Rough figures, taken from calculations and perturbed at random

Formula & System & Functional & Diffusion barrier (along [0 0 1]) [eV] \\
\hline
orthorhombic Si2N2O & S in interstitial configuration with charge 0 & approximate r2SCAN & 0.88 \\